Surrogate-model predictions

ML-estimated r²SCAN+rVV10 run on F-43m ScAuSn(100) on F-43m BN(110) finished: work of separation = 0.73 J/m2
ML-estimated r²SCAN+rVV10 run on P2_1/c Co2Al9(101) on Pm-3n Mo3Ge(111) finished: work of separation = 4.1 J/m2